Surrogate-model predictions (not calculations):

Calculations on Ra2Sr4Se3N4 (Ccce) with ML-DFT (r2SCAN) yield a formation enthalpy of -1.38 eV/atom.